Machine-learning estimates for possibly hypothetical materials.

compound, method, remark, Young's modulus [GPa]
"glassy Mo97H3 (at.%, mass density 3.468 g cm⁻³)", ML-r2SCAN+rVV10, a learned potential made the glass, 388